Surrogate-model predictions for possibly hypothetical materials

We ran ML-r2SCAN on a learned potential's paths on Ti vacancy diffusion in Ti [#227] (path: the easiest) and found that its migration barrier is 0.39 eV.

We ran ML-r2SCAN+rVV10 on a learned potential's paths on Se migration by the vacancy mechanism in Zr16Sb9Se5 [P-3m1] (path: the easiest) and found that its migration barrier is 2.30 eV.

When Ni migration by the interstitial mechanism in NbNiRuGa [I-4m2] (path: the easiest) is calculated with ML-r2SCAN on a learned potential's paths, the migration barrier is 0.53 eV.

When Ba migration by the interstitial mechanism in Ba6SiO8 [Fm-3m] (charge: 2, path: the easiest) is calculated with ML-HSE06 on a learned potential's paths, the migration barrier is 1.05 eV.